A fitted model's guesses for known or invented materials (not first-principles results).

With an ML model of a dielectric-dependent hybrid + spin-orbit coupling, we obtain for Sr0.5Ca0.5SnO3/SrSnO3 on SmScO3(001) (remark: this method failed a lab check) a CBM of SrSnO<sub>3</sub> relative to Sr<sub>0.5</sub>Ca<sub>0.5</sub>SnO<sub>3</sub> of -0.2 eV.
Calculations on β-Al1.25In0.5Ga0.25O3/β-Al0.5Ga1.5O3 on β-Al1.5Ga0.5O3(−201) with an ML model of a dielectric-dependent hybrid + spin-orbit coupling (remark: this method failed a lab check) yield a CBM of β-Al<sub>0.5</sub>Ga<sub>1.5</sub>O<sub>3</sub> relative to β-Al<sub>1.25</sub>In<sub>0.5</sub>Ga<sub>0.25</sub>O<sub>3</sub> of -0.1 eV.
With an ML model of a dielectric-dependent hybrid + spin-orbit coupling, we obtain for the β-Al<sub>0.5</sub>In<sub>0.5</sub>GaO<sub>3</sub>/β-Al<sub>1.25</sub>Ga<sub>0.75</sub>O<sub>3</sub> interface, strained to β-In<sub>0.5</sub>Ga<sub>1.5</sub>O<sub>3</sub> (001) (remark: this method failed a lab check) a CBM of β-Al<sub>1.25</sub>Ga<sub>0.75</sub>O<sub>3</sub> relative to β-Al<sub>0.5</sub>In<sub>0.5</sub>GaO<sub>3</sub> of 0.9 eV.
With an ML model of a dielectric-dependent hybrid + spin-orbit coupling, we obtain for β-Al0.25In0.5Ga1.25O3/β-In0.25Ga1.75O3 on β-Ga2O3(−201) (remark: this method failed a lab check) a CBM of β-In<sub>0.25</sub>Ga<sub>1.75</sub>O<sub>3</sub> relative to β-Al<sub>0.25</sub>In<sub>0.5</sub>Ga<sub>1.25</sub>O<sub>3</sub> of 0.0 eV.